Surrogate-model predictions for real and hypothetical materials

We ran ML-r2SCAN+rVV10 shifted to the HSE06 gap on triclinic Sn13H17ClN4O3 (P-1, triclinic) and found that its long-wavelength refractive index is 2.42.
We ran ML-r2SCAN shifted to the HSE06 gap on Na4FeBi3N3Cl9O11 (P21/c) and found that its long-wavelength refractive index is 1.86.
We ran ML-r2SCAN+rVV10 shifted to the HSE06 gap on orthorhombic SrMgS2 (Cmcm, orthorhombic) and found that its long-wavelength refractive index is 2.07.
When monoclinic Ca2FeF6 (P21/c, monoclinic) is calculated with ML-r2SCAN+U shifted to the HSE06 gap, the long-wavelength refractive index is 1.457.
When Cs3Li4Pu2O8 (P1) is calculated with ML-r2SCAN shifted to the HSE06 gap, the long-wavelength refractive index is 1.89.
When RbSbN2 (C2/c) is calculated with ML-r2SCAN shifted to the HSE06 gap, the long-wavelength refractive index is 2.07.
We ran ML-r2SCAN+rVV10 shifted to the HSE06 gap on In2Ga3O6(AsO4) (P-3) and found that its long-wavelength refractive index is 1.91.
When SbF3 (P63/mmc) is calculated with ML-r2SCAN shifted to the HSE06 gap, the long-wavelength refractive index is 1.67.
We ran ML-r2SCAN+rVV10 shifted to the HSE06 gap on monoclinic SH6BeCl3P (Pc, monoclinic) and found that its long-wavelength refractive index is 1.68.
We ran ML-r2SCAN+rVV10 shifted to the HSE06 gap on monoclinic KMgNbSe4 (P21/m, monoclinic) and found that its long-wavelength refractive index is 2.49.
When PaI4F (I4/m) is calculated with ML-r2SCAN+rVV10 shifted to the HSE06 gap, the long-wavelength refractive index is 2.17.
When rhombohedral BaAg2P4O12 (R-3m, rhombohedral) is calculated with ML-r2SCAN shifted to the HSE06 gap, the long-wavelength refractive index is 1.64.
We ran ML-r2SCAN shifted to the HSE06 gap on GdSc2TaO7 (Cmcm) and found that its long-wavelength refractive index is 2.05.
We ran ML-r2SCAN shifted to the HSE06 gap + SOC on tetragonal ordered VReMo1.5W0.5O12 (P42, tetragonal) and found that its long-wavelength refractive index is 2.24.
When NaKSe (Pnma) is calculated with ML-r2SCAN+rVV10 shifted to the HSE06 gap, the long-wavelength refractive index is 1.94.
We ran ML-r2SCAN+rVV10 shifted to the HSE06 gap on ZnHf4N4H2S6 (Pbcn) and found that its long-wavelength refractive index is 2.52.
When orthorhombic Ti3Cu10S9Cl4 (Fmm2, orthorhombic) is calculated with ML-r2SCAN shifted to the HSE06 gap, the long-wavelength refractive index is 2.65.
We ran ML-r2SCAN+rVV10 shifted to the HSE06 gap on Ba3AlSb3 (Cmce) and found that its long-wavelength refractive index is 3.09.
When tetragonal Ba2CaSc2O6 (I4/mmm, tetragonal) is calculated with ML-r2SCAN shifted to the HSE06 gap, the long-wavelength refractive index is 1.94.
When monoclinic Ti5H8N4OS (P21/c, monoclinic) is calculated with ML-r2SCAN+rVV10 shifted to the HSE06 gap, the long-wavelength refractive index is 2.80.
We ran ML-r2SCAN shifted to the HSE06 gap on monoclinic Ba16Re6O37 (C2/m, monoclinic) and found that its long-wavelength refractive index is 2.18.
We ran ML-r2SCAN shifted to the HSE06 gap on monoclinic CaLuSn3GeN7 (Pc, monoclinic) and found that its long-wavelength refractive index is 2.37.
When monoclinic Cs7Cu4S8 (Cc, monoclinic) is calculated with ML-r2SCAN+rVV10 shifted to the HSE06 gap, the long-wavelength refractive index is 2.20.
We ran ML-r2SCAN shifted to the HSE06 gap on Fr2NaScF6 (Fm-3m) and found that its long-wavelength refractive index is 1.551.